Estimates, from a fitted model

By comparison, the ML-estimated average volume per atom of BaUTi2O8 is 13.86 Å³ per atom.